In place of calculations or measurements, all entries below give a machine-learned model's estimate of what the named method would yield. Some random noise has been added.

The predicted defect-pair binding energy for a pair of adjacent defects in cuprite Cu2O comprising a single Al atom replacing Cu and Fe at an interstitial site (remark: all defects neutral), using estimated HSE06, is about 2.0 eV.
If you need the relaxed interfacial work of separation for Ni(111) on N-ended ε-TaN-type TaN(11-21) with 1.4e15 C atoms per square centimetre trapped beneath the film (remark: not checked against measurements), estimated r2SCAN gives 2.1 J/m².
In the estimated HSE06 description of Te on the O sublattice directly beside a single Co interstitial in anatase TiO2 (remark: all defects neutral), the pair binding energy is 0.0 eV.
[estimated HSE06] The neutral-state binding energy for MgO (Fm-3m) containing one Li atom in an interstitial position and the Sr_Mg substitutional defect as nearest neighbours is 0.9 eV.
Next is the interface between Al(111) and rutile-type SnO2(110) containing a sheet density of 1.0e15 N atoms per cm² (remark: not checked against measurements), where estimated r2SCAN puts the work of adhesion (energy per area to part the interface into relaxed surfaces, leaving the impurity where the energy is lower) at 2.44 J/m2.
Modelling Be occupying one Si site and Co at an interstitial site side by side in SiGe with estimated HSE06, one finds that the defect-pair binding energy (all species neutral, positive for attraction) is 1.8 eV.
Estimated HSE06 predicts the pair binding energy (neutral charge states, negative if unbound) for the Hf-on-Ge substitution and the Nb_Ge substitutional defect on neighbouring sites in SiGe, ordered as zinc blende (the real alloy is random) to be 0.8 eV.
Estimated r2SCAN+rVV10 predicts the relaxed separation work for the Pd(111)/BaO(001) (rock salt structure) interface after the addition of 7.0 atoms/nm² of S (remark: this method failed a lab check: a work of adhesion's change between two substrates) to be about 0.97 J/m².
As for a layer of Sb(0001) on a substrate of wurtzite-type AlN(11-20) with H at a dose of 3.7e14 cm^-2 sandwiched between them (remark: not checked against measurements), the relaxed separation work with estimated r2SCAN comes out at 0.4 J/m².
Next is an extra Cr atom on the monolayer with an added Mn atom on top of the layer as its nearest neighbour in monolayer MoSe2, where estimated HSE06 puts the pair binding energy (neutral charge states, negative if unbound) at about 0.9 eV.
Density functional theory with estimated r2SCAN+rVV10 puts the work of separation (relaxed separated slabs minus the joined interface, per unit area, with the impurity on its preferred side) for K(110) in contact with Ti-ended 211 MAX-type Ti2AlN(0001) across an interface containing F at 9.6 atoms per nm² (remark: this method has passed no lab check, and failed one on pairs that react) at 0.7 J/m².
Our estimated HSE06 estimate of the binding energy of the added interstitial for the Cl_i defect trapped by a cluster of one Se substituted next to a vacancy in silicon (remark: all defects neutral) is 4.2 eV.
Turning to a substitutional In atom at the buried interface of HfRh3 (relaxed from COD 1537856)-covered Si(111) (remark: an idealized interface), the estimated r2SCAN segregation energy (minimum dopant energy over interface sites minus its energy within the semiconductor) amounts to about -1.4 eV.
The predicted defect binding energy (pair and separate parts all uncharged, positive means bound) for a pair of adjacent defects in 3C-SiC comprising Sn occupying one Si site and Zn at an interstitial site, using estimated HSE06, is 0.3 eV.
According to estimated r2SCAN, the segregation energy (dopant energy at the best interface site minus that inside the semiconductor) for the amorphous Tb2O3/Si(001) heterointerface hosting Na at an interstitial site (remark: an idealized interface; a learned potential made the glass) equals -2.5 eV.
